# Neural-network predictions for known or invented materials (not calculations)

ML-r2SCAN meta-GGA gives the gallium–hafnium anti-site defect pair in Hf₆GaN₄ (space group Cmcm) (charge: 0) an antisite pair formation energy (nearby sites) of 4.4 eV.